{"formula": "Ga2Pd4YLa", "sg": "R3m", "xc": "ML-r2SCAN", "shear modulus [GPa]": 33.2}